Task: estimate the ML-r2SCAN+rVV10 result for AlGeInOx glass (Al:Ge:In = 72:21:7) (remark: a learned potential made the glass).
Answer: density 3.86 g/cm³

Q: What does ML-r2SCAN+rVV10 give for amorphous Sb27Te60S13 (remark: a learned potential made the glass)?
A: The density is 5.56 g/cm³.

Q: What does ML-r2SCAN+rVV10 give for amorphous Ge34As25Se23Te18 (remark: a learned potential made the glass)?
A: The density is 4.94 g/cm³.

Task: estimate the ML-r2SCAN+rVV10 result for Zr-Te-O glass (cation ratio Zr:Te = 90:10) (remark: a learned potential made the glass).
Answer: density 5.50 g/cm³

Task: estimate the ML-r2SCAN+rVV10 result for Ga–As–Te glass (23 at.% Ga, 26 at.% As and 51 at.% Te) (remark: a learned potential made the glass).
Answer: density 5.28 g/cm³

Q: What does ML-r2SCAN+rVV10 give for ZrMgNbOx glass (Zr:Mg:Nb = 40:39:21) (remark: a learned potential made the glass)?
A: The density is 4.66 g/cm³.

Q: What does ML-r2SCAN+rVV10 give for tantalum bismuth oxide glass (Bi/(Ta+Bi) = 0.08) (remark: a learned potential made the glass)?
A: The density is 7.64 g/cm³.

Q: What does ML-r2SCAN+rVV10 give for amorphous Ta63Sr37 oxide (remark: a learned potential made the glass)?
A: The density is 6.75 g/cm³.

Q: What does ML-DFT (r2SCAN) give for glassy Ta–Zr–B (74 at.% Ta, 16 at.% Zr and 10 at.% B) (remark: a learned potential made the glass)?
A: The density is 13.85 g/cm³.

Q: What does ML-r2SCAN+rVV10 give for SnHfZnOx glass (Sn:Hf:Zn = 62:24:14) (remark: a learned potential made the glass)?
A: The density is 7.21 g/cm³.

Q: What does ML-DFT (r2SCAN) give for Fe–B–Te glass (69 at.% Fe, 24 at.% B and 7 at.% Te) (remark: a learned potential made the glass)?
A: The density is 7.24 g/cm³.

Q: What does ML-r2SCAN+rVV10 give for amorphous Ge24Sb19P12S45 (remark: a learned potential made the glass)?
A: The density is 3.78 g/cm³.

Q: What does ML-r2SCAN+rVV10 give for amorphous Mg41Si24Ag24Zn11 oxide (remark: a learned potential made the glass)?
A: The density is 4.17 g/cm³.

Task: estimate the ML-r2SCAN+rVV10 result for amorphous Si94La6 oxynitride with 50% N (remark: a learned potential made the glass).
Answer: density 3.02 g/cm³

Q: What does ML-r2SCAN+rVV10 give for amorphous Ti21As9S70 (remark: a learned potential made the glass)?
A: The density is 2.85 g/cm³.

Task: estimate the ML-DFT (r2SCAN) result for glassy Zr–Fe–W–Ta (47 at.% Zr, 36 at.% Fe, 9 at.% W and 8 at.% Ta) (remark: a learned potential made the glass).
Answer: density 8.76 g/cm³

Task: estimate the ML-r2SCAN+rVV10 result for SnSiZnOx glass (Sn:Si:Zn = 64:31:5) (remark: a learned potential made the glass).
Answer: density 5.12 g/cm³

Q: What does ML-r2SCAN+rVV10 give for amorphous Sn50Ge24B15Al11 oxide (remark: a learned potential made the glass)?
A: The density is 5.21 g/cm³.

Task: estimate the ML-r2SCAN+rVV10 result for Hf-B-La-O-N glass (cation ratio Hf:B:La = 56:35:9, N/(N+O) = 0.45) (remark: a learned potential made the glass).
Answer: density 7.50 g/cm³

Task: estimate the ML-DFT (r2SCAN) result for Ta–Ni–Si–B glass (31 at.% Ta, 11 at.% Ni, 8 at.% Si and 50 at.% B) (remark: a learned potential made the glass).
Answer: density 10.79 g/cm³

Q: What does ML-DFT (r2SCAN) give for glassy Co–Fe–B–P (55 at.% Co, 5 at.% Fe, 13 at.% B and 27 at.% P) (remark: a learned potential made the glass)?
A: The density is 7.18 g/cm³.

Task: estimate the ML-DFT (r2SCAN) result for amorphous Zr69P20Si4B7 (remark: a learned potential made the glass).
Answer: density 6.03 g/cm³

Q: What does ML-r2SCAN+rVV10 give for LaKHfSiOx glass (La:K:Hf:Si = 39:31:24:6) (remark: a learned potential made the glass)?
A: The density is 5.90 g/cm³.

Q: What does ML-r2SCAN+rVV10 give for amorphous Si52B30La18 oxide (remark: a learned potential made the glass)?
A: The density is 3.09 g/cm³.